Surrogate-model predictions

| compound | functional | remark | work of separation [J/m²] |
|---|---|---|---|
| cubic NbO (100) grown on cubic YB6 (111) | ML-estimated r2SCAN+rVV10 | - | 2.86 |
| interface between Sb (0001) and YPO4 (100) | ML-estimated r2SCAN+rVV10 | this method failed a lab check: a work of adhesion's change between two substrates | 0.33 |
| B2 TbMg (110) grown on cubic Nb3Ge (100) | ML-estimated r2SCAN+rVV10 | - | 2.76 |
| cubic Fe (110) grown on tetragonal CoSn2 (100) | ML-estimated r2SCAN+rVV10 | - | 2.37 |
| Nb(110) on TaN(001) (rock salt structure) | ML-estimated r2SCAN+rVV10 | this method has passed no lab check, and failed one on pairs that react | 3.28 |
| trigonal ZrTe2 (0001) grown on cubic NiMnSb (110) | ML-estimated r2SCAN+rVV10 | - | 0.7 |
| bcc Li (110) grown on tetragonal CuGaS2 (110) | ML-estimated r2SCAN+rVV10 | this method failed a lab check: work of separation | 1.62 |
| tetragonal TaP (001) grown on pyrite-type PtAs2 (110) | ML-estimated r2SCAN+rVV10 | this method failed a lab check: work of separation | 3.7 |
| interface between Rh (001) and TiC (001) | ML-estimated r2SCAN+rVV10 | this method has passed no lab check, and failed one on pairs that react | 3.8 |
| hexagonal La (0001) grown on cubic ZrN (100) | ML-estimated r2SCAN+rVV10 | - | 2.09 |
| interface between Ru (0001) and Si-terminated CoSi (111) | ML-estimated r2SCAN+rVV10 | this method has passed no lab check, and failed one on pairs that react | 4.35 |
| R-3c TeO3(01-12) on P-421m AgYTe2(001) | ML-estimated r2SCAN+rVV10 | - | 2.14 |
| fluorite ThO2 (111) grown on rhombohedral Al2O3 (0001) | ML-estimated r2SCAN+rVV10 | - | 1.56 |
| tetragonal InGaP2 (112) [zincblende (110)] grown on orthorhombic Na2PtO2 (010) | ML-estimated r2SCAN+rVV10 | - | 0.63 |
| tetragonal NbP (001) grown on hexagonal Dy (10-11) | ML-estimated r2SCAN+rVV10 | - | 3.45 |
| Pm-3m MgAg(110) on Pm-3m ScAl3(100) | ML-estimated r2SCAN+rVV10 | - | 2 |
| Pnnm RuSb2(110) on P-3m1 Tm2O2S(0001) | ML-estimated r2SCAN+rVV10 | - | 0.66 |
| P63/mmc Nb4AlC3(0001) on P4/nmm LaOF(100) | ML-estimated r2SCAN+rVV10 | this method failed a lab check: work of separation | 0.99 |
| fcc Cu (100) grown on orthorhombic InVO4 (011) | ML-estimated r2SCAN+rVV10 | this method failed a lab check: work of separation | 1.28 |
| cubic VH2 (111) grown on cubic Si (100) | ML-estimated r2SCAN+rVV10 | this method failed a lab check: work of separation | 1.55 |
| P6/mmm YCu5(0001) on Pm-3m PdCu3(111) | ML-estimated r2SCAN+rVV10 | - | 3.53 |
| C15 ScNi2 (111) grown on cubic TiCoSb (100) | ML-estimated r2SCAN+rVV10 | this method failed a lab check: work of separation | 2.94 |
| hexagonal Tc (0001) grown on hexagonal NiSb (10-11) | ML-estimated r2SCAN+rVV10 | - | 3.12 |
| hexagonal Sr3GaN3 (0001) grown on orthorhombic AgCuS (001) | ML-estimated r2SCAN+rVV10 | - | 1.75 |
| hexagonal NbSe2 (0001) grown on cubic CoSi (100) | ML-estimated r2SCAN+rVV10 | - | 1.35 |
| orthorhombic Pd3S (001) grown on half-Heusler ThNiSn (110) | ML-estimated r2SCAN+rVV10 | this method failed a lab check: work of separation | 3.14 |
| α-Pt2Si (101) grown on tetragonal MnIr (112) | ML-estimated r2SCAN+rVV10 | - | 3.45 |
| AlB2-type YSi2 (11-20) grown on rhombohedral Al2O3 (0001) | ML-estimated r2SCAN+rVV10 | this method failed a lab check: work of separation | 1.33 |
| anti-ThCr2Si2-type Gd2BiO2 (001) grown on rock-salt HoS (100) | ML-estimated r2SCAN+rVV10 | - | 2.02 |
| rhombohedral PdCoO2 (0001) grown on L12 Ni3Si (100) | ML-estimated r2SCAN+rVV10 | - | 5.35 |
| CsCl-type YbPd (111) grown on tetragonal YB4 (110) | ML-estimated r2SCAN+rVV10 | - | 3.76 |
| monoclinic LaTaO4 (100) grown on rhombohedral RbLaO2 (10-14) | ML-estimated r2SCAN+rVV10 | - | 1.12 |